Output of a DFT surrogate for materials that may not exist (not first-principles results)

[ML-r²SCAN+rVV10 with HSE06 band edges] cubic Co2MnSi(111)/hexagonal BaAgSb(0001) interface (remark: this method failed a lab check): electron barrier = 0.47 eV
[ML-r²SCAN+rVV10 with HSE06 band edges] fcc Cu(110)/tetragonal K2HgO2(001) interface (remark: this method failed a lab check): electron barrier = 1.02 eV
[ML-r²SCAN+rVV10 with HSE06 band edges] cubic YZn(111)/rhombohedral CsICl2(11-20) interface (remark: this method failed a lab check): electron barrier = 1.13 eV
[ML-r²SCAN+rVV10 with HSE06 band edges] cubic CoSi2(110)/hexagonal WS2(0001) interface (remark: this method failed a lab check): electron barrier = 0.82 eV
[ML-r²SCAN+rVV10 with HSE06 band edges] hexagonal Ti2AlC(0001)/tetragonal KGa3(112) interface (remark: this method failed a lab check): electron barrier = 0.36 eV
[ML-r²SCAN+rVV10 with HSE06 band edges] bcc Nb(111)/cubic BaSe(100) interface (remark: this method failed a lab check): electron barrier = 0.22 eV
[ML-r²SCAN+rVV10 with HSE06 band edges] cubic AuZn(100)/trigonal CaMg2Bi2(10-11) interface (remark: this method failed a lab check): electron barrier = 0.69 eV
[ML-r²SCAN+rVV10 with HSE06 band edges] I4/mcm W2B(001) on P21 HfZrO4(001) [ferroelectric hafnia (100)] (remark: this method failed a lab check): electron barrier = 1.61 eV
[ML-r²SCAN+rVV10 with HSE06 band edges] orthorhombic Co2Si(101)/cubic AlSb(111)B interface, fit 3 (remark: this method failed a lab check): electron barrier = 1.08 eV
[ML-r²SCAN+rVV10 with HSE06 band edges] Pnma Ni3B(010) on Fd-3m C(111) (remark: this method failed a lab check): electron barrier = 4.35 eV
[ML-r²SCAN+rVV10 with HSE06 band edges] Pm-3m PrCd(110) on P-3m1 BaMg2Sb2(10-11) (remark: this method failed a lab check; 4f levels left out): electron barrier = 0.23 eV
[ML-r²SCAN+rVV10 with HSE06 band edges] cubic TiN(100)/orthorhombic Bi2SiO5(110) interface (remark: this method failed a lab check): electron barrier = 0.51 eV
[ML-r²SCAN+rVV10 with HSE06 band edges] P42/nmc Nb4O5(201) on F-43m ZnTe(110) (remark: this method failed a lab check): electron barrier = 0.90 eV
[ML-r²SCAN+rVV10 with HSE06 band edges] trigonal SiTe2(01-11)/tetragonal BaTiO3(100) interface (remark: this method failed a lab check): electron barrier = 0.98 eV
[ML-r²SCAN+rVV10 with HSE06 band edges] C2/m CuAl(10-1) on F-43m InSb(100) (remark: this method failed a lab check): electron barrier = -0.07 eV
[ML-r²SCAN+rVV10 with HSE06 band edges] P-6m2 WC(10-11) on Ia-3 Sc2O3(110) (remark: this method failed a lab check): electron barrier = 1.54 eV